ML estimates for known or invented materials (not calculations)

| Compound | Symmetry | Theory | Young's modulus E [GPa] |
|---|---|---|---|
| CoCr3P6Te2O24 | P1 | ML-r2SCAN+U | 96 |